Machine-learning estimates, not calculations

formula; case; functional; remark; transition level (+4/+3) above E_v [eV]
monoclinic hafnium oxide; complex of H at an interstitial site and vanadium at an interstitial site; estimated HSE06; shallow levels aren't counted; 2.3